| Compound | Symmetry | System | Method | Remark | Result |
|---|---|---|---|---|---|
| In0.5625Al0.4375As0.1875P0.75Sb0.0625/Al0.8125Ga0.1875As on Ge(001) | - | - | ML-HSE06 with spin–orbit coupling | this method failed a lab check | conduction-band edge of Al0.8125Ga0.1875As above that of In0.5625Al0.4375As0.1875P0.75Sb0.0625 -0.04 eV |
| C2/m SrBi2O4(100) covered by Pm-3m HoHg(110) | - | - | ML-r2SCAN+rVV10 with HSE06 band edges | this method failed a lab check; 4f levels left out | electron injection barrier 0.14 eV |
| Ta5Al3B | P6_3/mcm | - | ML-r²SCAN | - | incompressibility 194 GPa |
| As2O3 | P42/n | - | ML-r²SCAN | - | ε_elec from r2SCAN 3.48 |
| Zn(C2H3Al2)2·2H2O | C2/c | (100) surface plane | ML-r2SCAN+rVV10 | - | ionisation energy 4.95 eV |
| a-SiO2/yttrium oxide/a-HfO2 heterostructure with an interlayer cation sheet density of 10.9×10¹⁴ cm⁻² | - | - | ML-r²SCAN | a learned potential made the glass; this method failed a lab check; the HfO2 is largely crystalline | threshold voltage shift ΔVth -0.389 V |
| BaSr3O4 | Cmmm | C on O's site, in the growth that favours it most | ML-r2SCAN with HSE06 band edges | further charges may be stable | ΔHf (EF = E_VBM + Eg/2) 2.97 eV |
| amorphous SiO2/HfO2 with an oxide layer of 50% Ba and 50% V | - | - | ML-r²SCAN | a learned potential made the glass; this method failed a lab check; the HfO2 is largely crystalline | threshold voltage shift ΔVth -0.775 V |
| Sr2Ca2La2VRuO12 | P-1 | - | ML-r²SCAN | - | incompressibility 131 GPa |
| CsSb2S4 | P-1 | - | ML-r²SCAN | - | orientation-averaged linear expansion coefficient α(300 K) 23.2 ppm/°C |
| Ge10Se9S81 glass (at.%) | - | - | ML-HSE06 | a learned potential made the glass | predicted band gap excluding tail states 3.08 eV |
| SrSiTeO6 | P-31c | (0001) surface plane | ML-r²SCAN | - | ionisation energy 4.21 eV |
| B in Ru at 400 K | - | - | ML-r²SCAN | - | grain-boundary segregation free energy ΔG_seg -1.69 eV |
| hafnium molybdate (HfMo2O8) | P-3m1 | molybdenum–hafnium anti-site defect pair, charge: 0 | ML-r2SCAN+rVV10 | - | antisite pair formation energy (nearby sites) 3.37 eV |
| LaPd8Al4 | I4/mmm | - | ML-r²SCAN | - | incompressibility 143 GPa |
| Sr2AlSbO5 | P21 | - | ML-r²SCAN | - | shear modulus μ 34.6 GPa |
| Si0.88Mg0.12O0.465N0.944 glass | - | - | ML-r2SCAN with HSE06's shift | a learned potential made the glass; this method failed a lab check | predicted band gap energy by the Tauc method 4.90 eV |
| β-Al0.25In0.5Ga1.25O3/β-(Al0.75Ga0.25)2O3 heterostructure (substrate: β-Ga2O3(001)) | - | - | an ML model of a dielectric-dependent hybrid with spin–orbit coupling | this method failed a lab check | conduction-band edge of β-Al1.5Ga0.5O3 above that of β-Al0.25In0.5Ga1.25O3 1.44 eV |
| β-Ga2O3(-201) with a TiCo3 overlayer | - | - | ML-r²SCAN | - | interface energy per unit area -0.39 J/m^2 |
| Si(111) with a V2C overlayer | - | - | ML-r²SCAN | - | interface energy per unit area 1.33 J/m^2 |
| Hf13Sn8Se7 | R-3m | - | ML-r²SCAN | - | incompressibility 91 GPa |
| Fm-3m Na2Se(111) deposited on Fdd2 Sr3As4(010) | - | - | ML-r2SCAN+rVV10 | this method failed a lab check | work of separation per unit area 0.48 J/m^2 |
| Ta3Tl3NiSe6 | F-43m | - | ML-r2SCAN+rVV10 | - | effective mass of holes 2.22 m_e |
| C2/m As2Te3(001)/I4/mmm Ba2ZrO4(001) interface | - | - | ML-r2SCAN+rVV10 with HSE06 band edges | - | valence-band edge of As2Te3 above that of Ba2ZrO4 1.91 eV |